Estimated by a model fitted to DFT

Within ML-predicted HSE06 hybrid DFT, Sn migration by the interstitial mechanism in SiC (F-43m) (3C, charge 0) is found to have a migration barrier of 2.3 eV.
Within ML-predicted HSE06 hybrid DFT, the Cd_{Al}–Na_{Al} pair in θ-aluminum(III) oxide (C2/m) (remark: shallow levels aren't counted) is found to have an ε(-/2-) − Ev of 1.79 eV.
Within surrogate HSE06 hybrid DFT, a defect pair of a substitutional lanthanum impurity at the hafnium site and a vanadium interstitial in monoclinic hafnium(IV) oxide (P2_1/c) is found to have a binding energy for Fermi level at the host's own trapped hole's level (positive = bound) of 0.02 eV.
Within ML-predicted r2SCAN meta-GGA, Ta migration by the interstitial mechanism in ZrO2 (P21/c) (monoclinic, charge 0) is found to have a migration barrier of 2.56 eV.